Surrogate-model predictions for possibly hypothetical materials (not simulated directly).

crystal & symmetry & method & mean electron mass [electron masses] \\
\hline
Zn3CoO4 & P3m1 & ML-r²SCAN & 0.245 \\
BaAl4Sb2O12 & P-1 & ML-r²SCAN & 0.47 \\
USiV2O8 & No. 35 & ML-r²SCAN+U & 8.5 \\
Cu2CdI3Br & Cm & ML-r²SCAN+rVV10 & 0.250 \\
Rb3SnBr7 & Cm & ML-r²SCAN & 0.67 \\
La2PoTe2 & No. 71 & ML-r²SCAN+rVV10 & 0.47 \\
double perovskite Ba2HoTaO6 & - & ML-HSE06 with spin-orbit coupling where it matters, over all directions & 0.65 \\
AuSBr & No. 62 & ML-r²SCAN+rVV10 & 0.58 \\
Dy2Mo3O12 & No. 60 & ML-r²SCAN & 1.92 \\
C14H32Tb2O8As2 & No. 2 & ML-r²SCAN+rVV10 & 2.20 \\
Hf15O28 & No. 2 & ML-r²SCAN+U & 4.0 \\
Ra2La2ZnW2O12 & No. 148 & ML-r²SCAN & 3.3 \\
Rb3N2F9 & No. 150 & ML-r²SCAN+rVV10 & 3.8 \\
K8Mg2Bi3Se & P21/c & ML-r²SCAN+rVV10 & 0.181 \\
Mo(SeO3)2 & No. 14 & ML-r²SCAN+U & 1.45 \\
RbInNi2S4 & No. 148 & ML-r²SCAN & 1.26 \\